magnesium telluride (space group P63mc), Te vacancy defect (Vac_Te) by ML-DD-RSH-CAM (remark: further charges may be stable) => (0/-1) thermodynamic transition level above the valence band edge 3.5 eV
3C-silver, single tin impurity atom by ML-DFT-r2SCAN => ΔH_sol (elemental solute reference) 0.0 eV
Co2GaNi3 (space group P4/mmm), Ni diffusing interstitially, path: the easiest by ML-r²SCAN on a learned potential's paths => activation energy for migration 0.2 eV
Cu2O(111)–CuZn(110) interface by ML-r²SCAN+rVV10 with HSE06 band edges => ΦBn 1.0 eV
a-Al0.7Si0.3O0.66N0.66 on a single-layer MoS2 substrate by ML-r²SCAN with hybrid band edges (remark: a learned potential made the glass; this method failed a lab check) => conduction band discontinuity (barrier for electrons) 1.9 eV
TiO2-terminated BaTiO3(001)–Al3Sc(111) interface by ML-r²SCAN+rVV10 with HSE06 band edges => ΦBn -0.1 eV
amorphous Sn55Ta28W17 oxide by ML-r²SCAN+rVV10 (remark: a learned potential made the glass) => elastic modulus (E) 96 GPa
interface of β-Ga2O3 with β-Ga0.75Al1.25O3, coherently strained to (001)-oriented β-Ga2O3 by an ML model of a dielectric-dependent hybrid + spin-orbit coupling (remark: this method failed a lab check) => conduction band lineup (β-Al1.25Ga0.75O3 measured from β-Ga2O3) 1.1 eV
Ir2LaPd3PtY2 (space group Amm2) by ML-DFT-r2SCAN => modulus of rigidity 46 GPa
B2K2S3Se3Sr2 (space group P-43m) by ML-r²SCAN+rVV10 => modulus of rigidity 12 GPa
W43Zr23Al18Y16 glass by ML-DFT-r2SCAN (remark: a learned potential made the glass; the modulus is about 15% above a fully relaxed glass's) => elastic modulus (E) 104 GPa
Hf7Sb2As2 (space group Imm2) by ML-DFT-r2SCAN => modulus of rigidity 61 GPa
Pr2S5Zr (space group Pnma) by ML-DFT-r2SCAN => formation energy per atom -2.2 eV/atom
interface of Ga0.6875In0.3125Sb with MgTe0.0625S0.9375, coherently strained to (110)-oriented Si0.75Ge0.25 by ML-HSE06 + spin-orbit coupling (remark: this method failed a lab check) => valence band lineup (In0.3125Ga0.6875Sb measured from MgS0.9375Te0.0625) 2.5 eV
GaNiRhTi (space group F-43m) by ML-DFT-r2SCAN => plasma frequency 1.5 eV
C2/m Pt3Si(110) on P-3m1 HfS2(0001) by ML-r²SCAN+rVV10 with HSE06 band edges (remark: this method failed a lab check) => ΦBn 0.3 eV
Hf2I3Cl3 (space group P-62m) by ML-r²SCAN+rVV10 => electron effective mass m* 1.3 mₑ
Ba2Na2O2Se4U (space group P-1) by ML-DFT-HSE06 => optical dielectric constant 4.8
GeS4Y (space group Cmc21) by ML-r²SCAN+rVV10 => B0 32 GPa
single-layer arsenene in contact with TaN(100) by ML-r²SCAN+rVV10 => unrelaxed interfacial cleavage energy 2.3 J/m2
Na8S16Sm7Tb (space group R-3m), antisite Sm on the Na sublattice (Sm_Na) by ML-DFT-HSE06 (remark: further charges may be stable; 4f levels left out) => (+1/0) thermodynamic transition level above the valence band edge 3.1 eV
Co3GeU2 (space group P63/mmc), neutral Co vacancy defect (Vac_Co), Co-rich limit by ML-DFT-r2SCAN => formation energy 1.5 eV
C2CoLa2 (space group C2/m) by ML-DFT-r2SCAN => predicted VBM–CBM gap 0.0 eV
CoCu2S4 (space group Fd-3m), cobalt–copper anti-site defect pair, charge: 0 by ML-DFT-r2SCAN => swap energy ΔE_swap for two nearby atoms 0.3 eV
As4Cd3MgS4Sc4 (space group P-3m1) by ML-r²SCAN+rVV10 (remark: without LO-TO splitting) => highest Γ-point phonon frequency 342 cm^-1
Mn3Ti/a-Al2O3 by ML-DFT-r2SCAN (remark: a learned potential made the glass) => work of separation with slabs frozen at the interface geometry 3.0 J/m2
Au21Ga4Hf6In3Sr (space group P1) by ML-DFT-r2SCAN => plasma frequency 2.8 eV
film of Er5Si3 on Si(110) by ML-DFT-r2SCAN => interfacial energy σ 0.6 J/m2
COTa4 (space group C2/m), (111) surface by ML-DFT-r2SCAN => Cl adsorption energy (r2SCAN) -2.6 eV
Ba4IN2 (space group P2/m), (111) surface by ML-DFT-r2SCAN => surface energy 0.2 J/m2
GeMg2P2Te (space group Pna21), (210) surface by ML-r²SCAN+rVV10 => ionization potential 5.5 eV
KHSiO3 (space group Cmce), (111) surface by ML-DFT-r2SCAN => ionization potential 5.3 eV